Approximate values: calculated results with some random noise added.

Based on approximate r2SCAN+rVV10 with HSE06 band edges, the valence-band edge of In$_{2}$Ge$_{2}$O$_{7}$ above that of Te for C2/m In2Ge2O7(110) on P3121 Te(10-10) is estimated at -3.94 eV.
In the approximate r2SCAN+rVV10 with HSE06 band edges description of I4/mcm TlInTe2(211) on I41/a BaAu2O4(101), the valence-band edge of TlInTe$_{2}$ above that of BaAu$_{2}$O$_{4}$ is about 0.61 eV.
According to approximate r2SCAN+rVV10 with HSE06 band edges, the valence-band edge of LaSF above that of Ge for lanthanum fluorosulfide (001) (P4/nmm) deposited on germanium (100) (Fd$\bar{3}$m) equals about -2.30 eV.
This section concerns P-4m2 HgCdTe2(001) [zincblende (100)] on Fm-3m BaSe(100), whose valence-band edge of HgCdTe$_{2}$ above that of BaSe in approximate r2SCAN+rVV10 with HSE06 band edges is 0.74 eV.
In the approximate r2SCAN+rVV10 with HSE06 band edges description of aluminum phosphide (110) (F$\bar{4}$3m) deposited on strontium stannate (010) (Pnma), the valence-band edge of AlP above that of SrSnO$_{3}$ is about 2.47 eV.
For Ag$_{2}$GeS$_{3}$ (100) (Cmc2$_{1}$) deposited on praseodymium oxytelluride (101) (I4/mmm) (remark: 4f levels left out), approximate r2SCAN+rVV10 with HSE06 band edges gives the valence-band edge of Ag$_{2}$GeS$_{3}$ above that of Pr$_{2}$O$_{2}$Te as about -0.3 eV.
